Machine-learning estimates, not calculations

* Mo₃Si(100) grown on TiRe(100): ML-estimated r2SCAN+rVV10 ideal work of separation 6.01 J/m2
* P63/mcm Hf5Si3(0001) on P4/nmm LaOF(101): ML-estimated r2SCAN+rVV10 (remark: this method failed a lab check: work of separation) ideal work of separation 1.67 J/m2
* Al(100) grown on Mo₃Ge(100): ML-estimated r2SCAN+rVV10 ideal work of separation 3.85 J/m2
* K₂PtCl₆(100) grown on SrF₂(111): ML-estimated r2SCAN+rVV10 ideal work of separation 0.16 J/m2
* NaScO₂(0001) grown on NaF(100): ML-estimated r2SCAN+rVV10 ideal work of separation 0.46 J/m2
* Pm-3m CsCl(100) on Fm-3m GeTe(100): ML-estimated r2SCAN+rVV10 ideal work of separation 0.3 J/m2
* Sc₂C(011̄1) grown on Dy(0001): ML-estimated r2SCAN+rVV10 ideal work of separation 2.21 J/m2
* HfGe₂(021) grown on PtSn(101̄0): ML-estimated r2SCAN+rVV10 ideal work of separation 1.53 J/m2
* Fm-3m Co2FeAl(111) on Pm-3m NdCd(111): ML-estimated r2SCAN+rVV10 ideal work of separation 3.24 J/m2
* hexagonal NbN(101̄2) grown on NbB(010): ML-estimated r2SCAN+rVV10 ideal work of separation 4.17 J/m2
* As₂Te₃(001) grown on SnO(001): ML-estimated r2SCAN+rVV10 ideal work of separation 0.32 J/m2
* I4/mmm Pt2Si(100) on Pnma LaScO3(001): ML-estimated r2SCAN+rVV10 (remark: this method failed a lab check: work of separation) ideal work of separation 1.71 J/m2
* Ti₂AlN(101̄0) grown on RbHoO₂(0001): ML-estimated r2SCAN+rVV10 (remark: this method failed a lab check: work of separation) ideal work of separation 0.47 J/m2
* SnF₃(110) grown on CrSi₂(101̄0): ML-estimated r2SCAN+rVV10 ideal work of separation 2.22 J/m2
* Mo₂N(001) grown on BaSe₃(100): ML-estimated r2SCAN+rVV10 (remark: this method failed a lab check: work of separation) ideal work of separation 2.37 J/m2
* HoHg(110) grown on AlTi₄N₃(0001): ML-estimated r2SCAN+rVV10 ideal work of separation 3.18 J/m2